In place of calculations or measurements, all entries below give a machine-learned model's estimate of what the named method would yield. Some random noise has been added.

The ML-predicted r2SCAN+rVV10 number for the interfacial work of separation of Ag(001)/RuB2(110) (ruthenium diboride structure) with 6.1e14 C atoms per square centimetre between film and substrate (remark: this method has passed no lab check, and failed one on pairs that react) is 1.62 J/m2.
Next is the Pt(111)-on-Ga-ended 211 MAX-type Ti2GaC(0001) interface carrying 1.4e15 Si atoms per square centimetre (remark: not checked against measurements), where ML-predicted r2SCAN puts the relaxed work of separation (cost per unit area of detaching the film, with the impurity on the more favourable face) at about 1.58 J/m2.
The ML-predicted r2SCAN data give the relaxed work of separation (cost per unit area of detaching the film, with the impurity on the more favourable face) for ε-TaN-type TaN(11-20) covered first with 1.3e15 Mn atoms per square centimetre and then with Cu(111) (remark: not checked against measurements) as 2.91 J/m².
Note that the ML-predicted r2SCAN film-substrate work of separation (including relaxation, with the impurity remaining on the surface where it is more stable) for Ag(001)/Ru-ended RuSi(111) (caesium chloride structure) with H at an areal density of 9.4 nm^-2 between film and substrate (remark: not checked against measurements) is 1.7 J/m².
The ML-predicted r2SCAN data give the relaxed adhesion energy (work per area to split the interface, minimized over which surface keeps the impurity) for a film of In(101) on YF3(010) (β-YF3 structure) with 7.2 S atoms per square nanometre at the interface (remark: not checked against measurements) as about 0.0 J/m2.
ML-predicted r2SCAN predicts the work of separation (relaxed separated slabs minus the joined interface, per unit area, with the impurity on its preferred side) for Ru(0001) bonded to X1 oxyorthosilicate-type La2SiO5(-101) with P at a coverage of 0.64 ML in between (remark: not checked against measurements) to be 0.4 J/m².
Modelling the Au(001)/Pd2Si(11-21) (Fe2P structure) boundary decorated with 3.8e14 atoms/cm² of F (remark: not checked against measurements) with ML-predicted r2SCAN, one finds that the interfacial work of separation is 0.9 J/m2.
For Hf-ended SrHfO3(101) (orthorhombic perovskite structure) coated with Ni(111), with 0.64 ML of Si at the boundary (remark: not checked against measurements), the ML-predicted r2SCAN separation energy per unit area (after relaxation, impurity kept on the side that minimizes the energy) is 0.6 J/m².
The ML-predicted r2SCAN prediction for the interfacial work of separation (both surfaces relaxed, impurity retained by the one that binds it more strongly) of Cd(0001) on rock salt-type HfC(001) with S at 0.20 monolayer coverage where the two meet (remark: not checked against measurements) is 0.7 J/m².
Applied to a film of Mo(110) on rock salt-type NbC(001) with 1/4 ML of Al at the interface (remark: this method has passed no lab check, and failed one on pairs that react), ML-predicted r2SCAN+rVV10 gives the work of separation (relaxed separated slabs minus the joined interface, per unit area, with the impurity on its preferred side) as 2.8 J/m2.
Question: For a film of Tl(0001) on baddeleyite-type ZrO2(-111) with C at a dose of 1.3e15 cm^-2 at the interface (remark: this method failed a lab check: a work of adhesion's change between two substrates), what is the work of separation after relaxation in ML-predicted r2SCAN+rVV10? Answer: about 0.4 J/m2.
System: In(101) deposited over H impurities at 3.6e14 cm⁻² on molybdenum disilicide-type WSi2(001) (remark: this method has passed no lab check, and failed one on pairs that react); functional: ML-predicted r2SCAN+rVV10; film-substrate work of separation (including relaxation, with the impurity remaining on the surface where it is more stable): about 1.5 J/m².
Entry for molybdenum disilicide-type WSi2(110) coated with Pb(001), with H at an areal density of 5.0 nm^-2 at the boundary (remark: not checked against measurements): ML-predicted r2SCAN relaxed separation work = 0.78 J/m2.
Based on ML-predicted r2SCAN, the work of separation (relaxed, with the impurity staying on whichever surface gives the lower energy) for In(101) deposited over Zr at a dose of 3.0e14 cm^-2 on Ta2O5(111) (B-type pentoxide structure) (remark: not checked against measurements) is estimated at about 0.92 J/m².
We consider a film of W(110) on δ-MoN-type MoN(10-11) with 11.6 atoms of N per square nanometre at the interface (remark: this method has passed no lab check, and failed one on pairs that react), for which the ML-predicted r2SCAN+rVV10 work of adhesion (energy per area to part the interface into relaxed surfaces, leaving the impurity where the energy is lower) is 3.1 J/m2.
Based on ML-predicted r2SCAN+rVV10, the work of separation (relaxed separated slabs minus the joined interface, per unit area, with the impurity on its preferred side) for Ag(111) bonded to ZrO2-ended cubic perovskite-type BaZrO3(001) with N at 1/4 monolayer coverage in between (remark: this method failed a lab check: a work of adhesion's change between two substrates) is estimated at 0.24 J/m2.
Applied to TiN(001) (rock salt structure) coated with La(111), with 1.06 ML of C at the boundary (remark: not checked against measurements), ML-predicted r2SCAN gives the relaxed interfacial work of separation as 0.17 J/m2.
The ML-predicted r2SCAN functional places the film-substrate work of separation (including relaxation, with the impurity remaining on the surface where it is more stable) for a layer of Ag(001) on a substrate of C40-type TaSi2(11-21) with N at a dose of 2.6e14 cm^-2 sandwiched between them (remark: not checked against measurements) at about 1.39 J/m².
